Rough figures, taken from calculations and perturbed at random.

The short answer is that the approximate DFT-HSE06 impurity-induced band-offset change (Ge minus Si) for O in an interfacial interstitial site of the Ge-on-Si(001) heterostructure (1.69×10¹⁴ per cm²) (remark: a nearly equal site gives another shift) is 0.08 eV.
The table lists the approximate DFT-r2SCAN (-/2-) thermodynamic transition level above the valence band edge for a vacancy of O next to interstitial H in monoclinic ZrO2 (P21/c) as 4.10 eV.
Note on the ThCl4(001)/ThOS(001) heterojunction: VBO (ThCl4 relative to ThOS) with approximate r²SCAN+rVV10 with HSE06 band edges is -2.2 eV.
The entry for ZrO2(100) (polar orthorhombic hafnia structure) covered by Na(110) records the approximate r²SCAN+rVV10 with HSE06 band edges electron Schottky barrier as 0.93 eV.
For the manganese–vacancy pair moving on the gold sublattice in gold (Au), the E_mig for 3D diffusion expected from approximate DFT-r2SCAN is about 0.6 eV.
Going by approximate DFT-HSE06, the E_mig for 3D diffusion for the carbon–vacancy pair moving on the oxygen sublattice in magnesium monoxide (MgO) (charge state 0, unpaired electrons: 2) (remark: If the spin changes on the way, to 0 unpaired electrons, the barrier in r2SCAN could be as low as 3.45 eV; If the spin changes on the way, to 0 unpaired electrons, the barrier in HSE06 could be as low as 3.22 eV) should be about 4.06 eV.
Our approximate HSE06+SOC estimate of the CBO (Al0.25Ga0.75As relative to AlAs0.9375P0.0625) for an AlAsP (6.25% P)/AlGaAs (25% Al) heterostructure, (001) orientation, at the in-plane lattice constant of GaAs is about -0.02 eV.
Going by approximate r²SCAN with HSE06 band edges, the electron Schottky barrier for ScSi deposited on AlN(000-1) (remark: this method failed its lab check) should be 2.6 eV.
Approximate DFT-HSE06 segregation energy E_seg from the Si0.5Ge0.5 interior for the Si0.5Ge0.5/Si(001) heterostructure with an interfacial Ge or Si atom replaced by Be (1.69×10¹⁴ per cm²) (remark: the alloy is an ordered stand-in): about 0.1 eV.
The approximate DFT-r2SCAN number for the migration energy (E_m) parallel to [0 0 1] of W_i migration in rutile germanium(IV) oxide (charge state +6) (remark: r2SCAN's barrier changed by -0.87 eV from the smaller supercell to the larger, so it may not be converged in the cell's size; In r2SCAN a form with the displaced host atom further from the guest, or the host further rearranged, lies up to 0.9 eV below the lowest compact form) is about 1.7 eV.
The approximate DFT-r2SCAN complex binding energy (positive means attraction) for B_Ge (q = -1) + Vac_Ge (q = 0) -> (B_Ge–Vac_Ge) (q = -1) for B on Ge's site next to a vacancy of Ge in zinc-blende SiGe (F-43m, an ordered alloy) (remark: B_Ge–v_Ge(-1) can rearrange into a lower defect; v_Ge(0) can rearrange into a lower defect) is -0.19 eV.
According to approximate DFT-r2SCAN, the upper bound for the barrier height of long-range 3-D migration for In_i migration in rutile germanium(IV) oxide (charge state +3) (remark: In r2SCAN a form with the displaced host atom further from the guest, or the host further rearranged, lies up to 0.5 eV below the lowest compact form) equals about 1.49 eV.
In this work, the segregation energy E_seg from the Si0.5Ge0.5 interior for Sb in place of Ge or Si at the interface of Si0.5Ge0.5 on Si(001) (0.84×10¹⁴ per cm²) (remark: the alloy is an ordered stand-in) at the approximate DFT-r2SCAN level is about -0.05 eV.
Note on Ge on (001)-oriented Si0.25Ge0.75 with Ga occupying Ge or Si lattice sites at the interface (1.59×10¹⁴ per cm²) (remark: the alloy is an ordered stand-in): segregation energy E_seg from the Si0.25Ge0.75 interior with approximate DFT-r2SCAN is -0.08 eV.
